Machine-learning estimates, not calculations

According to surrogate r2SCAN+rVV10, Pm-3m ThTe(110) on R-3m PtCoO2(0001) has an ideal work of separation (W_sep) of 4.81 J m⁻².